Properties predicted by machine learning for real and hypothetical materials.

When AsTe5 in Cmmm is calculated with ML-r²SCAN+rVV10, the Drude plasma energy ħΩ_p is 7.43 eV.